Surrogate-model predictions

compound	theory	remark	work of separation [J/m²]
Lu (0001) on a Mo3Te4 (10-11) substrate	ML-estimated r²SCAN+rVV10	-	2.4
NiSb (10-10) on a PbCl2 (001) substrate	ML-estimated r²SCAN+rVV10	this method failed a lab check: work of separation	0.3
Cr(110) on Si3N4(10−10) (α-silicon nitride structure)	ML-estimated r²SCAN+rVV10	this method failed its lab check	2.7
WN (0001) on a Nb3Pt (110) substrate	ML-estimated r²SCAN+rVV10	-	6
KMgF3 (100) on an AlP (100) substrate	ML-estimated r²SCAN+rVV10	-	1
CoAl (110) on a ScTe (10-13) substrate	ML-estimated r²SCAN+rVV10	-	2.4
R3c BiFeO3(11-20) on Pbam Bi2Al4O9(100)	ML-estimated r²SCAN+rVV10	-	0.7
TaIr3 (110) on a Na2S (110) substrate	ML-estimated r²SCAN+rVV10	this method failed a lab check: work of separation	1.5